Properties predicted by machine learning for known or invented materials (not calculations)

ML-HSE06 + SOC run on Cd0.5625Mg0.4375S0.375Se0.625–Al0.875Ga0.125As0.3125Sb0.6875 heterointerface, pseudomorphic on In0.1875Al0.8125As(001) (remark: this method failed a lab check) finished: electron barrier from the first layer into the second = 0.56 eV
ML-HSE06 + SOC run on In0.1875Al0.625Ga0.1875N–Cd0.25Zn0.75O heterointerface, pseudomorphic on AlN(10−10) (remark: this method failed a lab check) finished: electron barrier from the first layer into the second = -0.99 eV
ML-HSE06 + SOC run on In0.1875Al0.8125N/Al0.3125Ga0.6875N on Al0.75Ga0.25N(10−10) (remark: this method failed a lab check) finished: electron barrier from the first layer into the second = 0.14 eV
ML-HSE06 + SOC run on GaP–In0.25Ga0.75As0.375P0.625 heterointerface, pseudomorphic on GaAs(001) (remark: this method failed a lab check) finished: electron barrier from the first layer into the second = 0.10 eV
ML-HSE06 + SOC run on GaAs0.1875Sb0.8125–In0.75Al0.25P heterointerface, pseudomorphic on GaSb(001) (remark: this method failed a lab check) finished: electron barrier from the first layer into the second = 0.07 eV
ML-HSE06 + SOC run on MgSe0.25Te0.75–MgSe0.75Te0.25 heterointerface, pseudomorphic on InP(001) (remark: this method failed a lab check) finished: electron barrier from the first layer into the second = -0.21 eV
ML-HSE06 + SOC run on In0.5625Al0.3125Ga0.125As/In0.5Al0.5As0.875P0.125 on InP(001) (remark: this method failed a lab check) finished: electron barrier from the first layer into the second = 0.29 eV
ML-HSE06 + SOC run on GaAs0.0625Sb0.9375–GaSb heterointerface, pseudomorphic on GaSb(001) (remark: this method failed a lab check) finished: electron barrier from the first layer into the second = 0.10 eV
ML-HSE06 + SOC run on In0.125Al0.8125Ga0.0625Sb/In0.5Al0.5As on In0.25Ga0.75As(001) (remark: this method failed a lab check) finished: electron barrier from the first layer into the second = -0.09 eV
ML-HSE06 + SOC run on Al0.875Ga0.125As–AlAs0.625P0.375 heterointerface, pseudomorphic on GaAs(001) (remark: this method failed a lab check) finished: electron barrier from the first layer into the second = -0.25 eV
ML-HSE06 + SOC run on Al0.5Ga0.5As0.625P0.375–In0.8125Al0.1875As0.0625P0.9375 heterointerface, pseudomorphic on GaP(001) (remark: this method failed a lab check) finished: electron barrier from the first layer into the second = -0.13 eV
ML-HSE06 + SOC run on Zn0.75Mg0.25S0.4375Te0.5625–In0.9375Ga0.0625As0.5Sb0.5 heterointerface, pseudomorphic on InAs(001) (remark: this method failed a lab check) finished: electron barrier from the first layer into the second = -0.88 eV
ML-HSE06 + SOC run on AlAs0.1875P0.0625Sb0.75–GaAs0.875Sb0.125 heterointerface, pseudomorphic on InP(001) (remark: this method failed a lab check) finished: electron barrier from the first layer into the second = -0.65 eV
ML-HSE06 + SOC run on In0.0625Ga0.9375P0.6875Sb0.3125–Al0.375Ga0.625As0.5P0.5 heterointerface, pseudomorphic on GaAs(001) (remark: this method failed a lab check) finished: electron barrier from the first layer into the second = -0.17 eV
ML-HSE06 + SOC run on Al0.4375Ga0.5625As/Al0.0625Ga0.9375As on GaAs(110) (remark: this method failed a lab check) finished: electron barrier from the first layer into the second = -0.32 eV
ML-HSE06 + SOC run on Si0.84375Ge0.15625–Si0.5Ge0.5 heterointerface, pseudomorphic on Si0.5Ge0.5(001) (remark: this method failed a lab check) finished: electron barrier from the first layer into the second = 0.32 eV
ML-HSE06 + SOC run on AlP–In0.1875Ga0.8125As0.8125P0.1875 heterointerface, pseudomorphic on GaP(001) (remark: this method failed a lab check) finished: electron barrier from the first layer into the second = 0.40 eV
ML-HSE06 + SOC run on AlAs0.9375Sb0.0625/GaAs on Ge(110) (remark: this method failed a lab check) finished: electron barrier from the first layer into the second = -0.03 eV
ML-HSE06 + SOC run on In0.75Al0.0625Ga0.1875P–AlAs0.6875P0.3125 heterointerface, pseudomorphic on GaAs(001) (remark: this method failed a lab check) finished: electron barrier from the first layer into the second = -0.01 eV
ML-HSE06 + SOC run on AlAs0.0625Sb0.9375/Al0.625Ga0.375Sb on GaSb(110) (remark: this method failed a lab check) finished: electron barrier from the first layer into the second = -0.01 eV
ML-HSE06 + SOC run on GaAs0.5Sb0.5/In0.3125Al0.4375Ga0.25As0.5Sb0.5 on InP(001) (remark: this method failed a lab check) finished: electron barrier from the first layer into the second = 0.27 eV
ML-HSE06 + SOC run on AlAs0.5Sb0.5/Al0.5Ga0.5As0.375Sb0.625 on InP(001) (remark: this method failed a lab check) finished: electron barrier from the first layer into the second = 0.17 eV
ML-HSE06 + SOC run on In0.375Ga0.625Sb–In0.625Al0.375As0.125Sb0.875 heterointerface, pseudomorphic on GaSb(001) (remark: this method failed a lab check) finished: electron barrier from the first layer into the second = 0.25 eV
ML-HSE06 + SOC run on AlP0.5Sb0.5–In0.75Ga0.25As heterointerface, pseudomorphic on GaAs(001) (remark: this method failed a lab check) finished: electron barrier from the first layer into the second = -0.51 eV